Estimates, from a fitted model

# ML-estimated formation enthalpy [eV/atom]; ML-estimated fusion temperature [K]; ML-estimated Debye temperature [K]
SrTa₂F₁₂ = -3.56 654 237
CsNi = 0.13 672 101
CuSi2 (Fd-3m) = 0.02 1070 466
dibromine pentoxide = 0.03 378 222
Sr₃GaB₆Ir₆W₃ = -0.47 2043 327
YCl₀.₉₅Br₀.₀₅O = -3.51 1711 359
Sn₃RhF₁₄ = -2.41 749 285
La₂CoNi₉ = -0.25 1542 352
GaO₂ (P2₁/c) = -1.75 1583 584
NaEuBr₃ = -2.16 867 160
Li₂Te₂O₇ = -1.52 1183 508
In₂Co₁₇ = 0.01 1504 378
AlInBr₆ = -1.21 467 118
Cs2TiH6 = -0.33 807 204
Si₀.₄Pt₀.₆F₄ = -2.13 561 258
Cu(GaH₄)₂ = 0.10 321 259
LuBeI5 = -1.12 823 112
Sm2Tc2O7 = -2.74 2066 462
Cs2LiErCl6 = -2.50 1010 194
NbAl1.16Cu0.84 = -0.40 1622 440
LiCu₃S₂ = -0.58 1194 301
Ba₂TmNbS₂O₁₂ = -2.69 1478 324
GaFeNi₂ = -0.26 1361 324
LuNb6Sn6 = -0.36 1817 348